Approximate values from a learned model.

ML-HSE06 with spin–orbit coupling predicts that the interface of GaAs$_{0.5625}$Sb$_{0.4375}$ with In$_{0.0625}$Al$_{0.6875}$Ga$_{0.25}$As$_{0.5625}$Sb$_{0.4375}$ on GaAs(001) (remark: this method failed a lab check) has a valence band offset (GaAs$_{0.5625}$Sb$_{0.4375}$ relative to In$_{0.0625}$Al$_{0.6875}$Ga$_{0.25}$As$_{0.5625}$Sb$_{0.4375}$) of 0.29 eV.

ML-HSE06 with spin–orbit coupling predicts that In0.3125Ga0.6875P/Zn0.875Mg0.125Se on Si0.65625Ge0.34375(110) (remark: this method failed a lab check) has a valence band offset (In$_{0.3125}$Ga$_{0.6875}$P relative to Zn$_{0.875}$Mg$_{0.125}$Se) of 0.50 eV.

ML-HSE06 with spin–orbit coupling predicts that the interface of Si$_{0.03125}$Ge$_{0.96875}$ with Si$_{0.28125}$Ge$_{0.71875}$ on Si$_{0.875}$Ge$_{0.125}$(001) (remark: this method failed a lab check) has a valence band offset (Si$_{0.03125}$Ge$_{0.96875}$ relative to Si$_{0.28125}$Ge$_{0.71875}$) of 0.27 eV.

ML-HSE06 with spin–orbit coupling gives Si0.46875Ge0.53125/Ge on Si0.875Sn0.125(001) (remark: this method failed a lab check) a valence band offset (Si$_{0.46875}$Ge$_{0.53125}$ relative to Ge) of -0.46 eV.

ML-HSE06 with spin–orbit coupling gives the interface of Si with Si$_{0.34375}$Ge$_{0.65625}$ on GaAs$_{0.625}$Sb$_{0.375}$(001) (remark: this method failed a lab check) a valence band offset (Si relative to Si$_{0.34375}$Ge$_{0.65625}$) of -0.32 eV.

ML-HSE06 with spin–orbit coupling predicts that the interface of AlAs with In$_{0.625}$Ga$_{0.375}$As$_{0.4375}$P$_{0.5625}$ on InP(001) (remark: this method failed a lab check) has a valence band offset (AlAs relative to In$_{0.625}$Ga$_{0.375}$As$_{0.4375}$P$_{0.5625}$) of -0.21 eV.

ML-HSE06 with spin–orbit coupling gives the interface of InP with Hg$_{0.1875}$Mg$_{0.8125}$Se on InP(001) (remark: this method failed a lab check) a valence band offset (InP relative to Hg$_{0.1875}$Mg$_{0.8125}$Se) of 0.79 eV.

ML-HSE06 with spin–orbit coupling predicts that the interface of Zn$_{0.375}$Cd$_{0.625}$Se with In$_{0.6875}$Ga$_{0.3125}$Sb$_{0.25}$P$_{0.75}$ on InP(001) (remark: this method failed a lab check) has a valence band offset (Zn$_{0.375}$Cd$_{0.625}$Se relative to In$_{0.6875}$Ga$_{0.3125}$Sb$_{0.25}$P$_{0.75}$) of -0.79 eV.